Estimates for ideal, clean interfaces

formula; method; remark; result
rhombohedral HgIn (10-14) on a cubic NbO (100) substrate; estimated r²SCAN+rVV10; -; work of interfacial separation 2.25 J/m2
fcc Co (100) on an orthorhombic Si2N2O (010) substrate; estimated r²SCAN+rVV10; this method failed a lab check: work of separation; work of interfacial separation 2.31 J/m2
C49 ZrSi2 (010) on a hcp Lu (10-10) substrate; estimated r²SCAN+rVV10; -; work of interfacial separation 3.56 J/m2
cubic TiC (100) on a NaTl-type LiGa (110) substrate; estimated r²SCAN+rVV10; -; work of interfacial separation 1.43 J/m2
hexagonal Pt2Si3 (0001) on a cubic Ge (100) substrate; estimated r²SCAN+rVV10; this method failed a lab check: work of separation; work of interfacial separation 2.17 J/m2
P-31m Ta2N(0001) on R-3m Ge4As2Te7(0001); estimated r²SCAN+rVV10; this method failed a lab check: work of separation; work of interfacial separation 2.4 J/m2
NaTl-type LiGa (111) on a hexagonal Sr3GaN3 (0001) substrate; estimated r²SCAN+rVV10; this method failed a lab check: work of separation; work of interfacial separation 1.48 J/m2
rhombohedral B13C2 (01-12) on a monoclinic HfZrO4 (102) [ferroelectric hafnia (210)] substrate; estimated r²SCAN+rVV10; this method failed a lab check: work of separation; work of interfacial separation 2.55 J/m2
fcc Al (110) on a cubic SrTl (110) substrate; estimated r²SCAN+rVV10; -; work of interfacial separation 1.71 J/m2
hexagonal NbN (10-10) on a tetragonal Bi2O2Se (101) substrate; estimated r²SCAN+rVV10; this method failed a lab check: work of separation; work of interfacial separation 0.59 J/m2
orthorhombic ZrGe2 (021) on a tetragonal CoSn2 (101) substrate; estimated r²SCAN+rVV10; -; work of interfacial separation 1.41 J/m2
cubic TiC (100) on a rock-salt LiI (100) substrate; estimated r²SCAN+rVV10; this method failed a lab check: work of separation; work of interfacial separation 0.32 J/m2
Pnma PdGe(101) on Pm-3m SrMg(100); estimated r²SCAN+rVV10; -; work of interfacial separation 2.21 J/m2
Pd (111)/baryte-type BaSO4 (100) interface; estimated r²SCAN+rVV10; this method failed a lab check: a work of adhesion's change between two substrates; work of separation (WoS) 0.59 J/m2
hcp Lu (0001) on a β′-NbRu (101) substrate; estimated r²SCAN+rVV10; -; work of interfacial separation 3.84 J/m2
CsCl-type NdCd (110) on a cubic Ba3SnO (110) substrate; estimated r²SCAN+rVV10; -; work of interfacial separation 1.06 J/m2